Learned estimates of DFT results for known or invented materials (not first-principles results)

ML-r2SCAN+rVV10 with HSE06 band edges predicts that the Td-MoTe₂/1L-α-In₂Se₃ (octahedral In down) contact (remark: this method failed a lab check) has an n-SBH of -0.2 eV.

ML-r²SCAN gives Mn in dilute solid solution in ruthenium metal [P6₃/mmc] a ΔH_sol (elemental solute reference) of 0.1 eV.

ML-HSE06 gives NaAlH4 [P21/c] an estimated E_g of 5.7 eV.

ML-r²SCAN predicts that the (11-1) surface plane of strontium tellurate [P2/c] has an ionization potential of 7.0 eV.

ML-r²SCAN predicts that the (201) surface plane of GdIn₃O₆ [C2] has an ionization potential of 5.8 eV.

ML-HSE06 predicts that ZnEuMnO4 [I4mm] has an estimated E_g of 0.0 eV.

ML-r²SCAN predicts that Au in dilute solid solution in hafnium metal [P6₃/mmc] has a ΔH_sol (elemental solute reference) of -0.5 eV.

ML-r2SCAN+rVV10 gives Bi₈Si₇TcTe₂₀ [P1] an E_form of -0.1 eV atom⁻¹.

ML-r2SCAN with HSE06's shift predicts that Si₀.₆₄Y₀.₂Al₀.₁₆OxNy glass (N/(N+O) = 0.5) (remark: a learned potential made the glass; this method failed a lab check) has an estimated Tauc band gap of 4.7 eV.

ML-r2SCAN+rVV10 predicts that Pnma Bi2S3(100) on C2/c Nb2O5(001) (remark: this method failed a lab check) has a work of separation (WoS) of 0.4 J/m2.

ML-r2SCAN+U predicts that CrSn₂F₆ [C2/c] has an effective mass of electrons of 1.6 m_e.

ML-r2SCAN+rVV10 predicts that CsHf₆Te₂ [P-43m] has an E_form of -0.3 eV atom⁻¹.